Surrogate-model predictions

Task: estimate the ML-HSE06 hybrid DFT result for W on Hf's site next to interstitial vanadium (V, which isn't a vacancy) in HfO2 (space group Pca21) (remark: shallow levels aren't counted).
Answer: (-4/-5) CTL above the VBM 5.62 eV